Surrogate-model predictions for real and hypothetical materials

| Compound | Symmetry | System | Functional | Remark | IP [eV] |
|---|---|---|---|---|---|
| cesium samarium chloride Cs2SmCl5 | Pnma | (001)-oriented surface | ML-r2SCAN+rVV10 | 4f levels left out | 6.50 |
| copper scandium tin selenide CuScSnSe3 | P2_1/m | (100)-oriented surface | ML-r2SCAN+rVV10 | - | 4.55 |
| MgAs2S4 | C2 | (010) surface | ML-r2SCAN | - | 5.88 |
| Rb3AgSbAs | Cmcm | (100) surface | ML-r2SCAN+rVV10 | - | 1.97 |
| lithium lanthanum oxide LiLa3O5 | P2_1 | (101)-oriented surface | ML-r2SCAN | - | 4.82 |
| radium vanadium sulfide Ra3V2S8 | R-3m | (10-14)-oriented surface | ML-r2SCAN+rVV10 | - | 5.43 |
| Ca6GeN2Se | Fm-3m | (110)-oriented surface | ML-r2SCAN | - | 2.01 |
| strontium bismuth selenide Sr6Bi2Se3 | C2/m | (30-1)-oriented surface | ML-r2SCAN+rVV10 | - | 3.30 |
| Mn2GeO4 | R-3 | (21-31) surface | ML-r2SCAN | - | 4.93 |
| MgAl3As3Te | Pmn2_1 | (010)-oriented surface | ML-r2SCAN | - | 5.36 |
| AlN (aluminum nitride) | P4_2/mnm | (100)-oriented surface | ML-r2SCAN | - | 5.69 |
| AgZnInS3 | I-42d | (110) surface | ML-r2SCAN+rVV10 | - | 6.14 |